Within ML-r²SCAN, Ru4Sb3Y14 (P42/mnm) is found to have a formation energy of -0.65 eV/atom.

AlCo2Ga (P4/mmm) was studied in ML-r²SCAN, where its bulk modulus equals 173 GPa.

Within ML-r²SCAN, Ge15MnO56Sc16(01-15) (R-3m) is found to have a surface energy of 1.48 J/m2.

Within ML-r2SCAN+rVV10, a neutral Se vacancy in Ga2Mo3Se3S (P1) (Se-rich) is found to have a formation energy of 3.26 eV.